Estimates from a network trained on simulations (not first-principles results)

We ran ML-r²SCAN on KSnSb$_{4}$ (#62) and found that its isotopically pure average lattice thermal conductivity at room temperature (r2SCAN, BTE) is 0.79 W m-1 K-1.
When AlGa$_{3}$P$_{4}$O$_{16}$ (#157) is calculated with ML-r²SCAN, the isotopically pure average lattice thermal conductivity at room temperature (r2SCAN, BTE) is 5.7 W m-1 K-1.
When Pr$_{2}$Pd$_{2}$O$_{7}$ (#227) (absolute temperature 300 K) is calculated with ML-r²SCAN, the k$_{L}$ (no isotope scattering) is 10.4 W m-1 K-1.
We ran ML-r²SCAN on Na$_{2}$BiUO$_{6}$ (#14) (absolute temperature 300 K) and found that its k$_{L}$ (no isotope scattering) is 1.94 W m-1 K-1.
We ran ML-r²SCAN on Mg$_{3}$SeS$_{2}$ (#9) and found that its isotopically pure average lattice thermal conductivity at room temperature (r2SCAN, BTE) is 14.4 W m-1 K-1.
We ran ML-r²SCAN on strontium orthogermanate (Sr$_{2}$GeO$_{4}$) (#14) (absolute temperature 300 K) and found that its k$_{L}$ (no isotope scattering) is 1.89 W m-1 K-1.
We ran ML-r2SCAN+rVV10 on Sc$_{2}$GeSe$_{5}$ (#15) and found that its isotopically pure average lattice thermal conductivity at room temperature (r2SCAN, BTE) is 1.63 W m-1 K-1.
We ran ML-r²SCAN on B$_{3}$P (#205) (absolute temperature 300 K) and found that its k$_{L}$ (no isotope scattering) is 152 W m-1 K-1.
When BaCaMnS3 (Pnma) (at 300 K) is calculated with ML-r2SCAN+rVV10, the k$_{L}$ (no isotope scattering) is 2.25 W m-1 K-1.
When Cd$_{2}$InMo$_{3}$Se$_{8}$ (#166) is calculated with ML-r²SCAN, the isotopically pure average lattice thermal conductivity at room temperature (r2SCAN, BTE) is 5.5 W m-1 K-1.
We ran ML-r²SCAN on CsSbO$_{3}$ (#14) (temperature: 300) and found that its isotopically pure average lattice thermal conductivity at room temperature (r2SCAN, BTE) is 1.21 W m-1 K-1.
We ran ML-r2SCAN+rVV10 on Cs$_{2}$AgNbS$_{4}$ (#70) (absolute temperature 300 K) and found that its k$_{L}$ (no isotope scattering) is 0.50 W m-1 K-1.
We ran ML-r2SCAN+U on Y$_{3}$TlO$_{6}$ (#36) (absolute temperature 300 K) and found that its k$_{L}$ (no isotope scattering) is 3.3 W m-1 K-1.
We ran ML-r2SCAN+U on ScNi$_{2}$BiP$_{2}$O$_{10}$ (#2) (absolute temperature 300 K) and found that its k$_{L}$ (no isotope scattering) is 2.93 W m-1 K-1.
When Si$_{8}$Ag$_{16}$Hg$_{4}$Te$_{7}$S$_{21}$ (#5) (temperature: 300) is calculated with ML-r²SCAN, the isotopically pure average lattice thermal conductivity at room temperature (r2SCAN, BTE) is 0.268 W m-1 K-1.
We ran ML-r²SCAN on ThBiO$_{4}$ (#15) and found that its isotopically pure average lattice thermal conductivity at room temperature (r2SCAN, BTE) is 3.3 W m-1 K-1.
When Na₃LuP₂ (P3̄m1, no. 164) is calculated with ML-r²SCAN, the isotopically pure average lattice thermal conductivity at room temperature (r2SCAN, BTE) is 1.83 W m-1 K-1.
When Ag$_{2}$CdGeSe$_{4}$ (#82) (temperature: 300) is calculated with ML-r2SCAN+rVV10, the isotopically pure average lattice thermal conductivity at room temperature (r2SCAN, BTE) is 0.36 W m-1 K-1.
When Cs$_{2}$Ag$_{3}$BiRuF$_{12}$ (#115) (absolute temperature 300 K) is calculated with ML-r²SCAN, the k$_{L}$ (no isotope scattering) is 0.50 W m-1 K-1.
We ran ML-r²SCAN on Sn$_{2}$Ge$_{3}$SiO$_{12}$ (#35) (temperature: 300) and found that its isotopically pure average lattice thermal conductivity at room temperature (r2SCAN, BTE) is 17.7 W m-1 K-1.
When In$_{28}$Hg$_{7}$GeTe$_{7}$P$_{28}$S$_{2}$ (#2) is calculated with ML-r2SCAN+rVV10, the isotopically pure average lattice thermal conductivity at room temperature (r2SCAN, BTE) is 1.52 W m-1 K-1.
When K$_{10}$Sb$_{4}$Te$_{2}$Se$_{3}$ (#8) (absolute temperature 300 K) is calculated with ML-r²SCAN, the k$_{L}$ (no isotope scattering) is 0.49 W m-1 K-1.
We ran ML-r²SCAN on GeVN$_{3}$ (#15) (temperature: 300) and found that its isotopically pure average lattice thermal conductivity at room temperature (r2SCAN, BTE) is 14.8 W m-1 K-1.
We ran ML-r²SCAN on ZnGe(VO$_{4}$)$_{2}$ (#12) (absolute temperature 300 K) and found that its k$_{L}$ (no isotope scattering) is 4.2 W m-1 K-1.
We ran ML-r²SCAN on Ca$_{2}$NbO$_{4}$Cl (#57) (absolute temperature 300 K) and found that its k$_{L}$ (no isotope scattering) is 2.26 W m-1 K-1.
When Co2Sn2SbAs3 (C2) (at 300 K) is calculated with ML-r2SCAN+rVV10, the k$_{L}$ (no isotope scattering) is 9.2 W m-1 K-1.
We ran ML-r²SCAN on CaCdTe2 (P-62m) (at 300 K) and found that its k$_{L}$ (no isotope scattering) is 0.86 W m-1 K-1.
When Lu2Y2C3 (C2) (at 300 K) is calculated with ML-r²SCAN, the k$_{L}$ (no isotope scattering) is 3.4 W m-1 K-1.
When Mg$_{2}$CaWO$_{6}$ (#14) (absolute temperature 300 K) is calculated with ML-r²SCAN, the k$_{L}$ (no isotope scattering) is 3.4 W m-1 K-1.
We ran ML-r²SCAN on Ca$_{4}$Nb$_{2}$O$_{9}$ (#2) (temperature: 300) and found that its isotopically pure average lattice thermal conductivity at room temperature (r2SCAN, BTE) is 2.48 W m-1 K-1.
When Mg2BiI (I-42d) (at 300 K) is calculated with ML-r2SCAN+rVV10, the k$_{L}$ (no isotope scattering) is 1.02 W m-1 K-1.
We ran ML-r2SCAN+rVV10 on Mg$_{2}$HgCa$_{2}$Se$_{5}$ (#1) (absolute temperature 300 K) and found that its k$_{L}$ (no isotope scattering) is 1.00 W m-1 K-1.